Surrogate-model predictions

monoclinic MoO2 (10-1)/rhombohedral Sb (0001) was studied in ML-r2SCAN+rVV10, where its work of separation equals 0.32 J/m².
orthorhombic ZrTe5 (010)/cubic GaAs (111)B was studied in ML-r2SCAN+rVV10 (remark: this method failed a lab check: work of separation), where its work of separation equals 0.38 J/m².
cubic Ta3Al2C (100)/rhombohedral BaSiF6 (10-10) was studied in ML-r2SCAN+rVV10 (remark: this method failed a lab check: work of separation), where its work of separation equals 0.8 J/m².
L12 NbIr3 (111)/orthorhombic InBr (010) was studied in ML-r2SCAN+rVV10 (remark: this method failed a lab check: work of separation), where its work of separation equals 1.38 J/m².
orthorhombic SrNbO3 (100)/hexagonal YGa2 (10-11) was studied in ML-r2SCAN+rVV10, where its work of separation equals 2 J/m².
tetragonal Ni2B (101)/fcc Cu (111) was studied in ML-r2SCAN+rVV10, where its work of separation equals 3.61 J/m².
cubic TiC (100)/orthorhombic AlGaN2 (010) [wurtzite (10-10)] was studied in ML-r2SCAN+rVV10 (remark: this method failed a lab check: work of separation), where its work of separation equals 1.51 J/m².
Within ML-r2SCAN+rVV10, Pm-3m Ni3Si(111) on Im-3m Fe(110) is found to have a work of separation of 4.5 J/m².
Within ML-r2SCAN+rVV10, P63/mmc Re(0001) on I4/mmm In(110) is found to have a work of separation of 2.72 J/m².
Within ML-r2SCAN+rVV10, rhombohedral Ga2O3 (0001)/orthorhombic Rb2P3 (001) is found to have a work of separation of 0.74 J/m².
rock-salt HgPo (110)/tetragonal Ba2ZrO4 (001) was studied in ML-r2SCAN+rVV10 (remark: this method failed a lab check: work of separation), where its work of separation equals 0.61 J/m².
cubic VH2 (110)/tetragonal Ta3B2 (100) was studied in ML-r2SCAN+rVV10, where its work of separation equals 3.9 J/m².
Within ML-r2SCAN+rVV10, F-43m CdS(100) on Cmcm DyCl3(001) is found to have a work of separation of 0.25 J/m².
cubic Sc3InN (110)/orthorhombic FeAl6 (100) was studied in ML-r2SCAN+rVV10, where its work of separation equals 2.31 J/m².
Within ML-r2SCAN+rVV10, P42/mnm RuO2(100) on P4/nmm PrOBr(001) (remark: this method failed a lab check: work of separation) is found to have a work of separation of 0.32 J/m².
P6/mmm ScB2(10-11) on Pnma PtGe(011) was studied in ML-r2SCAN+rVV10, where its work of separation equals 2.42 J/m².
Within ML-r2SCAN+rVV10, cubic K2SiF6 (111)/orthorhombic BaPdS2 (110) is found to have a work of separation of 0.27 J/m².
Fm-3m ZrC(100) on I4/mcm Ta5Si3(110) was studied in ML-r2SCAN+rVV10, where its work of separation equals 3.06 J/m².
hexagonal Ru (10-10)/hexagonal NbSi2 (0001) was studied in ML-r2SCAN+rVV10, where its work of separation equals 5.51 J/m².
Within ML-r2SCAN+rVV10, Cmcm ScSi(010) on Immm Nb3B4(001) is found to have a work of separation of 2.95 J/m².
Within ML-r2SCAN+rVV10, tetragonal NbP (101)/bcc Na (110) is found to have a work of separation of 1.72 J/m².
Within ML-r2SCAN+rVV10, Fm-3m Rb2O(110) on Fd-3m Si(111) is found to have a work of separation of 1.82 J/m².
fcc Pt (110)/tetragonal AgInSe2 (101) was studied in ML-r2SCAN+rVV10 (remark: this method failed a lab check: work of separation), where its work of separation equals 2.23 J/m².
Fm-3m AcH2(111) on Pm-3m TbHg(100) was studied in ML-r2SCAN+rVV10, where its work of separation equals 1.92 J/m².
Within ML-r2SCAN+rVV10, Fm-3m PtSn2(110) on P6/mmm ZrB2(10-11) is found to have a work of separation of 2.17 J/m².
Fe(110) on MoB2(10−14) (rhombohedral MoB2 structure) was studied in ML-r2SCAN+rVV10 (remark: this method has passed no lab check, and failed one on pairs that react), where its work of separation equals 4.49 J/m².
cubic LaSe (100)/hexagonal YB2 (10-11) was studied in ML-r2SCAN+rVV10, where its work of separation equals 1.32 J/m².
perovskite YScO3 (001)/tetragonal CuInS2 (110) was studied in ML-r2SCAN+rVV10, where its work of separation equals 1.17 J/m².
B2 TbMg (110)/rhombohedral Ti5Al2C3 (0001) was studied in ML-r2SCAN+rVV10, where its work of separation equals 2.69 J/m².
Within ML-r2SCAN+rVV10, I4/mcm Zr2Ni(101) on P4/nmm AgLaOS(001) (remark: this method failed a lab check: work of separation) is found to have a work of separation of 3 J/m².
tetragonal PdHg (101)/trigonal SiO2 (10-10) was studied in ML-r2SCAN+rVV10 (remark: this method failed a lab check: work of separation), where its work of separation equals 1.34 J/m².
Ti(0001) on NiSi(111) (MnP structure) was studied in ML-r2SCAN+rVV10 (remark: this method has passed no lab check, and failed one on pairs that react), where its work of separation equals 4.61 J/m².